Q: What does ML-DFT (r2SCAN) give for the amorphous SiO2/HfO2 interface modified by an oxide layer of 75 at.% Zr and 25 at.% Sn on a cation basis (remark: a learned potential made the glass; this method failed a lab check; the HfO2 is largely crystalline)?
A: The ΔV_th is -0.140 V.

Task: estimate the ML-r2SCAN+rVV10 with HSE06 band edges result for the cubic BaSe(100)/tetragonal CuGaS2(101) interface.
Answer: valence band offset E_v(BaSe) − E_v(CuGaS2) -0.24 eV

Task: estimate the ML-r2SCAN+rVV10 with HSE06 band edges result for Fm-3m BaO(100) on Fd-3m Ca2Nb2O7(110).
Answer: valence band offset E_v(BaO) − E_v(Ca2Nb2O7) 0.36 eV

Task: estimate the ML-DFT (r2SCAN) result for Ca4MgS5 (calcium magnesium sulfide) [#87].
Answer: ε_∞ (r2SCAN) 4.73

Task: estimate the ML-r2SCAN+U result for CaAgIr2O8 (calcium silver iridium oxide) [#4].
Answer: bulk modulus B_0 108 GPa

Q: What does ML-HSE06 + spin-orbit coupling give for the In0.1875Ga0.8125As0.4375Sb0.5625/In0.3125Al0.6875As0.9375P0.0625 heterojunction (substrate: InP(001)) (remark: this method failed a lab check)?
A: The valence band offset E_v(In0.1875Ga0.8125As0.4375Sb0.5625) − E_v(In0.3125Al0.6875As0.9375P0.0625) is 0.85 eV.

Q: What does ML-DFT (r2SCAN) give for RhSi on β-Ga2O3(100)?
A: The interfacial energy per unit area (γ_int) is 1.16 J/m2.

Q: What does ML-r2SCAN+rVV10 with HSE06 band edges give for the monoclinic Ga2O3(100)/B1 LiH(100) interface, fit 2?
A: The valence band offset E_v(Ga2O3) − E_v(LiH) is -2.13 eV.

Q: What does ML-r2SCAN+rVV10 give for amorphous 59.3HfO2–23.5Al2O3–17.3SiO2 (mol%) (remark: a learned potential made the glass)?
A: The mass density is 6.45 g/cc.

Q: What does ML-r2SCAN+U give for ZnMnSn2O6 (zinc manganese tin oxide) [#146]?
A: The predicted VBM–CBM gap is 1.12 eV.

Q: What does ML-r2SCAN+rVV10 with HSE06 band edges give for a Mo atom occupying an As lattice site in Sr3Si2As4 [#15] (remark: further charges may be stable)?
A: The donor level (+/0) above E_v is 0.53 eV.

Task: estimate the ML-hybrid DFT (HSE06) result for Be3Zn3Se4O2 [#122].
Answer: predicted VBM–CBM gap 3.15 eV

Task: estimate the ML-r2SCAN+rVV10 result for the VPS3 homobilayer (remark: this method failed a lab check).
Answer: interlayer separation energy 0.264 J/m2

Q: What does ML-r2SCAN+rVV10 give for a (001)-oriented surface of NaFeSe2 (sodium iron selenide) [#15]?
A: The γ_surf is 0.30 J/m2.

Task: estimate the ML model of a dielectric-dependent hybrid + spin-orbit coupling result for the β-Al0.25In0.25Ga1.5O3/β-AlInxGa1−xO3 (x = 0.25) heterojunction (substrate: β-Al0.75Ga1.25O3(010)) (remark: this method failed a lab check).
Answer: valence band offset E_v(β-Al0.25In0.25Ga1.5O3) − E_v(β-AlIn0.25Ga0.75O3) 0.11 eV

Task: estimate the ML-DFT (r2SCAN) result for Co76P10Nb14 metallic glass (remark: a learned potential made the glass; the modulus is about 15% above a fully relaxed glass's).
Answer: tensile modulus 163 GPa